hexagonal TlSCN in P6₃mc, Zr atom occupying a S lattice site
functional: ML-r²SCAN with HSE06 band edges
remark: further charges may be stable
acceptor ionization energy (0/1−): 2.2 eV

hexagonal HfY₆Ge₆ in P6/mmm
functional: ML-DFT (r2SCAN)
mean linear CTE at room temperature: 11 10⁻⁶/K

monoclinic CaHf₁₅S₇N₁₆ in C2, (11-1) slab
functional: ML-r²SCAN+rVV10
VBM depth below vacuum: 5.2 eV

orthorhombic Sr₂ZnPdO₅ in Cmc2₁, H at an interstitial site
functional: ML-hybrid DFT (HSE06)
remark: further charges may be stable
(1+/0) level relative to the valence band maximum: 1.4 eV

PbZr0.25Ge0.75O3/YSc0.5In0.5O3 on K0.5Ag0.5TaO3(001)
functional: an ML model of a dielectric-dependent hybrid+SOC
remark: this method failed a lab check
band offset CBM(YSc₀.₅In₀.₅O₃) − CBM(PbZr₀.₂₅Ge₀.₇₅O₃): 2.6 eV

Au2NbIr3 in Imma
functional: ML-DFT (r2SCAN)
heat of formation: -0.2 eV/atom

junction between In₀.₃₇₅Ga₀.₆₂₅As₀.₈₇₅Sb₀.₁₂₅ and GaSb₀.₅₆₂₅As₀.₄₃₇₅, pseudomorphic on InP(001)
functional: ML-HSE06+SOC
remark: this method failed a lab check
band offset VBM(In₀.₃₇₅Ga₀.₆₂₅As₀.₈₇₅Sb₀.₁₂₅) − VBM(GaAs₀.₄₃₇₅Sb₀.₅₆₂₅): -0.3 eV

C2/c Lu2SiO5(11-1) on Pnma Ca2Sn(100)
functional: ML-r²SCAN+rVV10 with HSE06 band edges
band offset VBM(Lu₂SiO₅) − VBM(Ca₂Sn): -5.5 eV

W(110) on Pb-terminated PbTiO₃(100)
functional: ML-r²SCAN+rVV10 with HSE06 band edges
ΦBn: 0.7 eV

tetragonal Ca₄SnH₁₀C₁₃O₁₀ in I4/m
functional: ML-DFT (r2SCAN)
electronic contribution to the dielectric constant: 3.1

orthorhombic TaSi₂P₂TeS in Pnma
functional: ML-DFT (r2SCAN)
heat of formation: -0.4 eV/atom

Zr₀.₆₈Al₀.₁₄Si₀.₁₃Te₀.₀₅O₀.₇₇₂N₀.₇₇₂ glass
functional: ML-DFT (r2SCAN)
remark: a learned potential made the glass
DC dielectric constant: 23

Zr3Au on AlP(001)
functional: ML-r²SCAN with HSE06 band edges
remark: this method failed a lab check
ΦBn: 0.4 eV

SiO₂/HfO₂ (amorphous, oxide dipole layer with Mg/W = 75/25)
functional: ML-DFT (r2SCAN)
remark: a learned potential made the glass; this method failed a lab check; the HfO2 is largely crystalline
Vt shift: -0.26 V

hexagonal Zr₄TlC₂ in P6₃/mmc
functional: ML-DFT (r2SCAN)
ωp: 3.4 eV

trigonal TiS₂ in P-3m1, Sb atom occupying a S lattice site, in the growth that favours it most
functional: ML-r²SCAN+rVV10 with HSE06 band edges
remark: further charges may be stable
formation energy with the Fermi level at midgap: 1.8 eV

orthorhombic SrGe₆N₈ in Imm2, (110) slab
functional: ML-DFT (r2SCAN)
surface energy σ: 1.6 J/m²

monoclinic Ca₃ScAlSb₄ in Cc
functional: ML-hybrid DFT (HSE06)
electronic contribution to the dielectric constant: 11

monoclinic SrMg₂Cu₂Ge₂ in P2
functional: ML-DFT (r2SCAN)
heat of formation: -0.3 eV/atom

Ag3PdRh in P-1, (01-1) surface
functional: ML-DFT (r2SCAN)
E_vac − EF: 4.7 eV

tetragonal SrEuPt₂O₄ in I-4
functional: ML-DFT (r2SCAN)
predicted band gap: 0.0 eV

triclinic Hf₁₅IO₃₂ in P1
functional: ML-hybrid DFT (HSE06)
predicted band gap: 2.1 eV

orthorhombic Ag₃FeSb₂O₈ in Pnma, at 300 K
functional: ML-r²SCAN+U
isotopically pure κph: 1.5 W/mK

Mo₆₆H₃₄ glass (density 2.246 g/cm³)
functional: ML-r²SCAN+rVV10
remark: a learned potential made the glass
formation energy relative to the pure elements: 0.3 eV/atom

amorphous Si68Sr32 oxide
functional: ML-DFT (r2SCAN)
remark: a learned potential made the glass
energy of formation (E_form): -3.1 eV/atom

film of cubic RbBr(110) on cubic TiN(100)
functional: ML-r²SCAN+rVV10
remark: this method failed a lab check
work of separation: 0.4 J/m²

monoclinic Mg₂NbIn₂Si₄N₁₀ in P2₁
functional: ML-DFT (r2SCAN)
electronic contribution to the dielectric constant from r2SCAN: 5.6

rhombohedral ScNi₆Si₄ in R-3m, (0001) slab
functional: ML-DFT (r2SCAN)
E_vac − EF: 4.6 eV

tetragonal ScU₂CuAg₂Rh in I-4
functional: ML-DFT (r2SCAN)
predicted band gap: 0.0 eV

85.7SiO₂·14.3Ta₂O₅ glass
functional: ML-DFT (r2SCAN)
remark: a learned potential made the glass
energy of formation (E_form): -2.9 eV/atom

amorphous Al61Hf28Mo11 oxide
functional: ML-r²SCAN+rVV10
remark: a learned potential made the glass
Young modulus: 142 GPa

Pm-3m NbIr3(100) on P-6m2 MoP(10-10)
functional: ML-r²SCAN+rVV10
remark: this method failed a lab check
work of separation: 4.9 J/m²